Machine-learning estimates, not calculations

Formula & Functional & Remark & Result \\
\hline
film of ruthenium diboride (110) on lanthanum disilicate (011) & surrogate r2SCAN+rVV10 & this method failed a lab check: work of separation & work per unit area to separate the interface into two free surfaces 0.96 J/m^2 \\
film of osmium (0001) on CaCd$_2$Sb$_2$ (01$\bar{1}$1) & surrogate r2SCAN+rVV10 & this method failed a lab check: work of separation & work per unit area to separate the interface into two free surfaces 2.26 J/m^2 \\
Cmcm ZrGe2(010) on P-62m TaN(10-11) & surrogate r2SCAN+rVV10 & - & work per unit area to separate the interface into two free surfaces 2.94 J/m^2 \\
film of ScPd$_3$ (100) on silicon (100) & surrogate r2SCAN+rVV10 & this method failed a lab check: work of separation & work per unit area to separate the interface into two free surfaces 4.57 J/m^2 \\
Pm-3m HoRh(100) on Im-3m K(100) & surrogate r2SCAN+rVV10 & - & work per unit area to separate the interface into two free surfaces 1.2 J/m^2 \\
Fddd Sc2S3(001) on Fd-3m La2Hf2O7(110) & surrogate r2SCAN+rVV10 & - & work per unit area to separate the interface into two free surfaces 0.91 J/m^2 \\
Ca(111) on Ta2Si(101) (CuAl2 structure) & surrogate r2SCAN+rVV10 & this method has passed no lab check, and failed one on pairs that react & reversible work per unit area to separate the interface into two free surfaces 2.02 J/m^2 \\
film of indium (110) on TbZn (110) & surrogate r2SCAN+rVV10 & - & work per unit area to separate the interface into two free surfaces 1.8 J/m^2 \\
film of lithium zinc nitride (100) on Ba$_2$ZnAs$_2$ (010) & surrogate r2SCAN+rVV10 & - & work per unit area to separate the interface into two free surfaces 1.25 J/m^2 \\
rhenium (0001)/cobalt disilicide (111) & surrogate r2SCAN+rVV10 & this method has passed no lab check, and failed one on pairs that react & reversible work per unit area to separate the interface into two free surfaces 4.42 J/m^2 \\
titanium nitride (001)/B-terminated hafnium diboride (0001) & surrogate r2SCAN+rVV10 & this method has passed no lab check, and failed one on pairs that react & reversible work per unit area to separate the interface into two free surfaces 2.48 J/m^2 \\
film of pentatitanium trisilicide (10$\bar{1}$1) on platinum monogermanide (101) & surrogate r2SCAN+rVV10 & - & work per unit area to separate the interface into two free surfaces 3.73 J/m^2 \\
tantalum (110)/corundum-type indium oxide (01$\bar{1}$2) & surrogate r2SCAN+rVV10 & this method failed a lab check: a work of adhesion's change between two substrates & reversible work per unit area to separate the interface into two free surfaces 3.67 J/m^2 \\
film of Y$_3$Ge$_4$ (001) on CaZn$_2$P$_2$ (0001) & surrogate r2SCAN+rVV10 & this method failed a lab check: work of separation & work per unit area to separate the interface into two free surfaces 1.36 J/m^2 \\
P3121 GaPO4(0001) on P63mc BeO(11-20) & surrogate r2SCAN+rVV10 & - & work per unit area to separate the interface into two free surfaces 1.01 J/m^2 \\
film of MgAu (110) on zirconium (10$\bar{1}$0) & surrogate r2SCAN+rVV10 & - & work per unit area to separate the interface into two free surfaces 2.63 J/m^2 \\
P42/mnm MoO2(100) on Fm-3m PbS(111) & surrogate r2SCAN+rVV10 & this method failed a lab check: work of separation & work per unit area to separate the interface into two free surfaces 0.46 J/m^2 \\
I4/mmm ZrAl3(001) on F-43m ZnS(100) & surrogate r2SCAN+rVV10 & this method failed a lab check: work of separation & work per unit area to separate the interface into two free surfaces 1.77 J/m^2 \\
film of hafnium triselenide (001) on sodium magnesium fluoride (010) & surrogate r2SCAN+rVV10 & - & work per unit area to separate the interface into two free surfaces 0.27 J/m^2 \\
film of scandium monosulfide (100) on lanthanum stannate (100) & surrogate r2SCAN+rVV10 & this method failed a lab check: work of separation & work per unit area to separate the interface into two free surfaces 3.06 J/m^2 \\
film of gold (111) on Gd$_3$BiO$_3$ (001) & surrogate r2SCAN+rVV10 & this method failed a lab check: work of separation & work per unit area to separate the interface into two free surfaces 1.17 J/m^2 \\
film of PdGa (111) on V$_3$Sn (111) & surrogate r2SCAN+rVV10 & - & work per unit area to separate the interface into two free surfaces 4.3 J/m^2 \\
film of aluminum antimonide (100) on rubidium iodate (11$\bar{2}$0) & surrogate r2SCAN+rVV10 & - & work per unit area to separate the interface into two free surfaces 1.14 J/m^2 \\
thallium (0001)/Mo-terminated trimolybdenum silicide (001) & surrogate r2SCAN+rVV10 & this method has passed no lab check, and failed one on pairs that react & reversible work per unit area to separate the interface into two free surfaces 1.87 J/m^2 \\
film of NbRu (110) on nickel(II) sulfide (11$\bar{2}$0) & surrogate r2SCAN+rVV10 & - & work per unit area to separate the interface into two free surfaces 3.32 J/m^2 \\
film of magnesium (0001) on t-ZrO$_2$ (101) & surrogate r2SCAN+rVV10 & this method failed a lab check: work of separation & work per unit area to separate the interface into two free surfaces 0.85 J/m^2 \\
Pmmn CrSBr(001) on P-3m1 MgBe2N2(10-11) & surrogate r2SCAN+rVV10 & - & work per unit area to separate the interface into two free surfaces 0.35 J/m^2 \\
film of chromium dioxide (110) on polonium (100) & surrogate r2SCAN+rVV10 & - & work per unit area to separate the interface into two free surfaces 1.29 J/m^2 \\
Fm-3m ZrN(100) on Fm-3m CeO2(111) & surrogate r2SCAN+rVV10 & this method failed a lab check: work of separation & work per unit area to separate the interface into two free surfaces 2.45 J/m^2 \\
film of tetragonal barium titanate (100) on strontium nitride bromide (0001) & surrogate r2SCAN+rVV10 & - & work per unit area to separate the interface into two free surfaces 0.35 J/m^2 \\
R-3m Ti5Al2C3(0001) on P63/mcm Hf5Ge3(10-10) & surrogate r2SCAN+rVV10 & - & work per unit area to separate the interface into two free surfaces 4.06 J/m^2 \\
film of manganese aluminum (001) on LiPb (10$\bar{1}$1) & surrogate r2SCAN+rVV10 & - & work per unit area to separate the interface into two free surfaces 1.9 J/m^2 \\